# Neural-network predictions (not first-principles results)

With ML-r²SCAN, we obtain for monoclinic FrPrP4O12 (P21) an electron effective mass of 0.52 m0.
Calculations on CrK2Se4O16 (P-1) with ML-r2SCAN and r2SCAN+rVV10 yield a high-frequency dielectric constant of 3.02.